This document contains no calculations or measurements, only machine-learned estimates of what each named method would give. Some random noise has been added.

For a system consisting of the Mo(110)/X1 oxyorthosilicate-type La2SiO5(100) interface with a sheet density of 8.6e14 S atoms per cm² (remark: this method failed a lab check: a work of adhesion's change between two substrates), the surrogate r2SCAN+rVV10 relaxed separation energy per unit area is 0.6 J/m2.
Q: What is the surrogate r2SCAN segregation energy (minimum dopant energy over interface sites minus its energy within the semiconductor) for one Li atom in an interstitial position where CoSi2 (fluorite type) meets SiGe(110) (remark: an idealized interface)? A: about -0.7 eV.
For the S_Si substitutional defect at the buried interface of Sc5Sn3-covered Si(001) (remark: an idealized interface), the surrogate r2SCAN bulk-to-interface transfer energy (dopant energy at the best interface site minus that in the semiconductor) is about -3.3 eV.
In this work, the binding energy for the nearest-neighbour configuration of substitutional As and the Mo interstitial in Si (Fd-3m) (remark: all defects neutral) at the surrogate HSE06 level is 0.2 eV.
The table lists the surrogate HSE06 pairing energy (isolated neutral defects minus neutral pair, positive if bound) for the 1NN complex of the Ta interstitial with the Pt interstitial in Si as 1.21 eV.
Estimated best-site segregation energy for an interface between amorphous La2O3 and Si(001) containing the S_Si substitutional defect (remark: an idealized interface; a learned potential made the glass) (surrogate r2SCAN): -1.0 eV.
For the neutral complex binding energy of 3C-SiC with one P atom in place of a host Si atom sitting right next to Be at a site normally held by Si, surrogate HSE06 yields 2.5 eV.
For an interstitial Zn atom at the Si(110) face beneath a layer of Mo3Ge (remark: an idealized interface), we find the surrogate r2SCAN segregation energy to be -2.3 eV.
For the nearest-neighbour configuration of an extra O atom between lattice sites and substitutional La in Si, we find the surrogate HSE06 pair stabilization energy (energy saved by combining two neutral defects into a neutral complex) to be about 1.35 eV.
As for the first-neighbour pair formed by a single Br atom replacing P and an extra W atom between lattice sites in zinc-blende GaP, the association energy (energy released on pairing, with all species neutral) with surrogate HSE06 comes out at 0.20 eV.
Surrogate HSE06 interstitial-to-cluster binding energy for the defect in germanium made by adding the Cr interstitial to a monovacancy with one B substituted in its first shell (remark: all defects neutral): about 3.96 eV.
